Machine-learning estimates, not calculations

- 2H-WS2, Ta_W-Ni_i pair: ML-estimated HSE06 binding energy of the 0 complex 0.58 eV
- rutile SnO2, In_Sn substitutional defect directly beside an extra Be atom between lattice sites: ML-predicted HSE06 binding energy in the neutral charge state 3.51 eV
- orthorhombic Si2N2O, As_O-Cl_N pair: surrogate HSE06 charge-neutral pair binding energy 1.77 eV
- wurtzite GaN, nearest-neighbour configuration of Cu at an interstitial site and Sr occupying one Ga site: ML-predicted HSE06 binding energy, neutral complex from neutral partners 3.41 eV